Within ML-r²SCAN+rVV10, cubic CdTe(110) covered by bcc V(100) (remark: this method failed a lab check) is found to have a work of separation of 1.87 J/m².
orthorhombic Mo₂C(010) covered by tetragonal Dy₂O₂Te(102) was studied in ML-r²SCAN+rVV10 (remark: this method failed a lab check), where its work of separation equals 2.00 J/m².
rhombohedral Ni₃Se₂(011̄2) covered by tetragonal CuGaS₂(110) was studied in ML-r²SCAN+rVV10 (remark: this method failed a lab check), where its work of separation equals 0.76 J/m².
Within ML-r²SCAN+rVV10, orthorhombic TiGe₂(001) covered by body-centered tetragonal In(101), lattice match 2 (remark: this method failed a lab check) is found to have a work of separation of 1.64 J/m².
rhombohedral Cs₂O(0001) covered by L12 CuAu₃(111) was studied in ML-r²SCAN+rVV10 (remark: this method failed a lab check), where its work of separation equals 0.66 J/m².
antiperovskite Ti₃InN(100) covered by hexagonal WN(101̄2) was studied in ML-r²SCAN+rVV10 (remark: this method failed a lab check), where its work of separation equals 5.13 J/m².
R-3c Al2O3(01-12) on P3121 GeO2(10-10) was studied in ML-r²SCAN+rVV10 (remark: this method failed a lab check), where its work of separation equals 2.93 J/m².
fcc Cu(111) covered by hexagonal MgB₂(101̄0), lattice match 2 was studied in ML-r²SCAN+rVV10 (remark: this method failed a lab check), where its work of separation equals 3.52 J/m².